Estimated by a model fitted to DFT

3C-SiC, Re_i carrying total charge +1
functional: estimated HSE06
long-range migration barrier: 2.53 eV

cuprite (Cu2O), nearest-neighbor pair of tellurium substituting for oxygen and a nitrogen atom occupying an oxygen site
functional: ML-estimated HSE06
remark: shallow levels aren't counted
transition level above valence band (+1/-1): 0.94 eV